Estimated by a model fitted to DFT

[estimated hybrid DFT (HSE06)] wurtzite GaN [P63mc], Ag on Ga's site next to interstitial N (remark: shallow levels aren't counted): acceptor ionization energy (1−/0) = 1.6 eV
[ML-predicted DFT (r2SCAN)] rock salt titanium carbide, diffusion of Ti-site Ag via Ti vacancies: migration barrier = 4.96 eV
[surrogate hybrid DFT (HSE06)] zinc blende gallium phosphide [F-43m], H at an interstitial site complexed with K substituting for Ga: pair binding energy ((K_Ga-H_i)^• formed from K_Ga^× + H_i^•, isolated defects minus complex) = 1.06 eV
[ML-predicted hybrid DFT (HSE06)] alpha-quartz silica [P3_221], C at an interstitial site complexed with C substituting for O: pair binding energy ((C_O-C_i)^•• formed from C_O^× + C_i^••, isolated defects minus complex) = 4.22 eV
[ML-predicted hybrid DFT (HSE06)] wurtzite aluminum nitride [P6_3mc], Nb substituting for Al complexed with Nb substituting for Al: pair binding energy ((Nb_Al-Nb_Al)^• formed from Nb_Al^× + Nb_Al^•, isolated defects minus complex) = 1.02 eV
[ML-hybrid DFT (HSE06)] rutile germanium dioxide, Cu at an interstitial site complexed with Mg substituting for Ge (remark: shallow levels aren't counted): (1−/0) charge transition level below the CBM = 0.93 eV
[ML-predicted hybrid DFT (HSE06)] 2H-tungsten diselenide, Co at an interstitial site complexed with O substituting for Se: pair binding energy (neutral pair from neutral constituents, isolated defects minus complex) = 0.09 eV
[ML-hybrid DFT (HSE06)] 4H-SiC [P63mc], Si on C's site next to interstitial vanadium (V, which isn't a vacancy) (remark: shallow levels aren't counted): donor ionization energy (0/1+) = 0.59 eV
[ML-hybrid DFT (HSE06)] C-type yttrium oxide, Na at an interstitial site complexed with C substituting for Y (remark: shallow levels aren't counted): (0/2+) charge transition level above the VBM = 3.76 eV
[ML-hybrid DFT (HSE06)] monoclinic IGZO [P2/m], O monovacancy complexed with Ge substituting for In, atomically ordered alloy (remark: shallow levels aren't counted): (1+/3+) charge transition level above the VBM = 2.32 eV
[surrogate hybrid DFT (HSE06)] diamond-cubic Ge [Fd-3m], Sn on Ge's site next to interstitial F (remark: shallow levels aren't counted): (1−/1+) charge transition level above the VBM = 0.12 eV
[ML-predicted DFT (r2SCAN)] zinc blende ZnSe, diffusion of Zn-site Zr via Zn vacancies, neutral charge state: migration barrier = 1.55 eV